Surrogate-model predictions for known or invented materials (not first-principles results):

We ran ML-DFT-r2SCAN on Mn3Ge2 (P4/mbm) and found that its phonon-limited resistivity at 300 K is 52 μΩ cm.

When the SiGe (12.5% Ge)–SiGe (53.125% Ge) heterointerface, (001) orientation, at the in-plane lattice constant of Si0.5Ge0.5 is calculated with ML-HSE06 + SOC (remark: this method failed a lab check), the electron barrier from the first layer into the second is 0.4 eV.

We ran ML-r2SCAN+rVV10 on H6Ge2O (P212121, #19) and found that its hole mass is 3.0 m_e.

When Pd4Ca2SiAs2 (I-4m2, #119) is calculated with ML-DFT-r2SCAN, the formation energy is -0.8 eV/atom.

We ran ML-r2SCAN+rVV10 on a (001) slab of CuCeBaSe3 (Cmcm, #63) (from the bulk band edges) and found that its ionization energy is 3.8 eV.

When Cmc21 Mg2PN3(100) on P-3m1 SrMg2N2(0001) is calculated with ML-r2SCAN+rVV10 with HSE06 band edges, the valence offset (film less substrate) is -0.6 eV.

We ran ML-r2SCAN+rVV10 on a-Ga18Se44S38 (remark: a learned potential made the glass) and found that its formation energy is -0.2 eV/atom.

We ran ML-r2SCAN+rVV10 on NpSr2Rb3Se6 (C2/m, #12) and found that its formation energy is -1.8 eV/atom.

We ran ML-DFT-r2SCAN on a (10-14) slab of Ir3CuY2 (R-3m, #166) and found that its work function is 3.7 eV.

When a (114) slab of Sr3Li4P4 (Immm, #71) is calculated with ML-RPBE, the adsorption energy of C by RPBE is 3.5 eV.

We ran ML-r2SCAN+rVV10 on the Ga(010)–NiGe(210) interface (remark: this method failed a lab check) and found that its work of separation is 2.0 J/m².

When YSe deposited on InGaP2(001) is calculated with ML-r2SCAN with HSE06 band edges (remark: this method failed a lab check), the electron barrier is 0.9 eV.